Approximate values from a learned model (not first-principles results):

When a-Fe0.65Cu0.07B0.28 is calculated with ML-r²SCAN (remark: a learned potential made the glass), the mean bond length is 2.421 Å.

We ran ML-r2SCAN+rVV10 on non-crystalline SiSrOxNy (Si:Sr = 89:11, O:N = 57:43) (remark: a learned potential made the glass) and found that its mean bond length is 1.858 Å.

When Ga/La-doped SiO2 glass (12 cation % Ga and 10 cation % La) is calculated with ML-r2SCAN+rVV10 (remark: a learned potential made the glass), the mean bond length is 1.781 Å.

We ran ML-r2SCAN+rVV10 on amorphous Ta84La16 oxide (remark: a learned potential made the glass) and found that its mean bond length is 2.076 Å.

When non-crystalline Si-H-N (21 at.% H and 7 at.% N, balance Si, density 1.936 g/cm³) is calculated with ML-r2SCAN+rVV10 (remark: a learned potential made the glass), the mean bond length is 2.296 Å.

We ran ML-r2SCAN+rVV10 on amorphous Si49La36Sr15 oxide (remark: a learned potential made the glass) and found that its mean bond length is 2.220 Å.

We ran ML-r2SCAN+rVV10 on non-crystalline Sn0.3Ge0.19Te0.22Se0.29 (remark: a learned potential made the glass) and found that its mean bond length is 2.721 Å.

When non-crystalline Ge0.16Te0.69Se0.15 is calculated with ML-r2SCAN+rVV10 (remark: a learned potential made the glass), the mean bond length is 2.667 Å.